Rough figures, taken from calculations and perturbed at random.

If you need the trap level E$_{t}$ − E$_{v}$ (+/0) for oxygen-site nitrogen complexed with interstitial hydrogen (N$_{O}$–H$_{i}$) in alpha-aluminium oxide, approximate HSE06 hybrid DFT gives 0.8 eV.
In the approximate HSE06 hybrid DFT description of Si$_{0.5}$Ge$_{0.5}$ on Ge(001) with a substitutional P impurity (Ge or Si site) at the interface (1.55 × 10¹⁴ atoms per square centimeter) (remark: the alloy is an ordered stand-in), the partitioning energy (bulk Si$_{0.5}$Ge$_{0.5}$ minus bulk Ge) is about -0.29 eV.
Note that the approximate PBE0 binding energy of the complex (> 0 is attractive) for Mg$_{Hf}$[2-] + Ti$_{Hf}$[2-] -> (Mg$_{Hf}$–Ti$_{Hf}$)[4-] for hafnium-site magnesium complexed with hafnium-site titanium (MgHf–TiHf) in monoclinic ordered Hf$_{0.5}$Zr$_{0.5}$O$_{2}$ (Pc, ordered alloy) is -0.59 eV.
Going by approximate r2SCAN meta-GGA, the lowest total energy found for defects 4.49 Å apart minus that of the nearest pair in the 0 charge state for gallium-site beryllium complexed with oxygen-site chlorine (BeGa–ClO) in β-gallia (C2/m) should be about 1.09 eV.
For a system consisting of As_Ge or As_Si at the Ge/Si$_{0.25}$Ge$_{0.75}$(001) heterointerface (1.59 × 10¹⁴ atoms per square centimeter) (remark: the alloy is an ordered stand-in), the approximate r2SCAN meta-GGA interfacial segregation energy (Ge bulk reference) is about -0.04 eV.
Method: approximate HSE06 hybrid DFT; property: binding energy of the complex (> 0 is attractive) for neutral defects; structure: Ti on Si's site next to a vacancy of Si in β-Si3N4 (P63/m) (remark: Ti_Si–v_Si(0) can rearrange into a lower defect; the host may rearrange around Ti_Si–v_Si(0); Ti_Si–v_Si can rearrange into a lower defect; v_Si can rearrange into a lower defect); value: about 0.6 eV.
Within approximate HSE06 hybrid DFT, the E$_{c}$(In$_{0.5}$Ga$_{0.5}$P) - E$_{c}$(GaAs) for the junction between the In$_{0.5}$Ga$_{0.5}$P layer and the underlying (001)-oriented GaAs comes to 0.2 eV.
What does approximate r2SCAN (VASP, relaxed) give for the segregation energy relative to the bulk of a-Ti$_{0.50}$Si$_{0.50}$/Si (contact sample 3, dopant: Sb_Si, plane 3, site 1, NN: 4 Si)? 0.1 eV.
The short answer is that the approximate r2SCAN meta-GGA impurity-vacancy binding energy (positive for attraction) for gold-vacancy-assisted migration of gold-site manganese in fcc gold (Fm-3m) is about 0.08 eV.
We report the approximate r2SCAN+rVV10 with HSE06 band edges E$_{v}$(PbS) - E$_{v}$(La$_{4}$O$_{4}$Se$_{3}$) for a PbS(100) (Fm-3m)/La$_{4}$O$_{4}$Se$_{3}$(100) (Amm2) junction as 0.9 eV.
If approximate r2SCAN meta-GGA is used for gold hopping between interstitial positions in 3C-carborundum (F-43m, 1+ charge state), the resulting migration barrier for 3D percolation is about 1.68 eV.
Evaluating the migration barrier E$_{m}$ in the [0 0 1] direction for W migration by the vacancy mechanism in HfO2 (P21/c, monoclinic, on Hf's site, paired with a vacancy of Hf, charge -2) (remark: The r2SCAN search in the smaller supercell gave a path whose top lies 0.2 eV above this path's highest saddle in that same cell) with approximate HSE06 hybrid DFT gives about 3.3 eV.
For nitrogen-site arsenic complexed with a native nitrogen interstitial (As$_{N}$–N$_{i}$) in hexagonal gallium mononitride (remark: As_N–N_i(+3) has rearranged away from the named sites), approximate HSE06 hybrid DFT gives the metastable trap level E$_{t}$ − E$_{v}$ (3+/2+) as about 1.4 eV.
For reference, the approximate HSE06 hybrid DFT binding energy of the complex (> 0 is attractive) for neutral defects for a vacancy of O next to a vacancy of Zr in monoclinic ZrO2 (P21/c) (remark: the host may rearrange around v_O–v_Zr(0); the host may rearrange around v_Zr(0); v_Zr can rearrange into a lower defect) is about 6.25 eV.
The metastable trap depth E$_{c}$ − E$_{t}$ (6+/5+) for N on O's site next to interstitial H in anatase TiO2 (I41/amd) (remark: N_O–H_i(+6) may not be converged), according to approximate HSE06 hybrid DFT, is 1.4 eV.
